A fitted model's guesses for known or invented materials (not simulated directly):

[ML-r2SCAN with HSE06's shift] amorphous Bi72Nb28 oxide (remark: a learned potential made the glass; this method failed a lab check): estimated optical band gap (Tauc) = 3.47 eV
[ML-r2SCAN+U] ZnCoF5 [No. 14], absolute temperature 300 K: κ_lat without phonon-isotope scattering = 2.38 W/(m K)